Within ML-r²SCAN with HSE06 band edges, Nb3Te on AlGaN2(000-1) (remark: this method failed a lab check) is found to have a Schottky barrier to the conduction band of 1.73 eV.
Within ML-r2SCAN meta-GGA, the (100) surface plane of LaPd2Al2 intermetallic (Fd-3m) is found to have a work function Φ of 3.53 eV.
Within ML-r2SCAN meta-GGA, the titanium molybdenum carbide Ti2Mo2C3 (R-3m) is found to have a ΔE_f of -0.60 eV per atom.
a SiGe (Ge content 25%)/ZnSe heterostructure on Si0.75Ge0.25(001) was studied in ML-HSE06+SOC (remark: this method failed a lab check), where its VBO (first layer − the second layer) equals 0.72 eV.
the Ta3B4/CdZnTe2 (001) metal-semiconductor junction was studied in ML-r²SCAN with HSE06 band edges (remark: this method failed a lab check), where its Schottky barrier to the conduction band equals 0.84 eV.
A dilute Ir solute in Sb (I4_1/amd) was studied in ML-r2SCAN meta-GGA, where its dissolution energy from the elemental solute equals 0.16 eV.
Within ML-r2SCAN meta-GGA, the barium copper niobium oxide Ba2CuNbO6 (Immm) is found to have a G of 78 GPa.
Within ML-HSE06 hybrid DFT, ordered NaHg0.5Mg0.5F4 (P1) is found to have a predicted VBM–CBM gap of 1.70 eV.
Within ML-r2SCAN meta-GGA, a dilute Sn solute in Au (Fm-3m) is found to have a dissolution energy from the elemental solute of 0.10 eV.
Within ML-r2SCAN meta-GGA, a-SiO2-La2O3-Al2O3-SrO (26.4 mol% La2O3, 8.8 mol% Al2O3 and 4.1 mol% SrO, balance SiO2) (remark: a learned potential made the glass) is found to have a form. energy of -3.33 eV per atom.
Within ML-r2SCAN meta-GGA, the scandium niobium silicide ScNb2Si2 (P4/mbm) is found to have a ΔE_f of -0.78 eV per atom.
Ti in Ni at 750 K was studied in ML-r2SCAN meta-GGA, where its Gibbs free energy of grain boundary segregation equals -0.39 eV.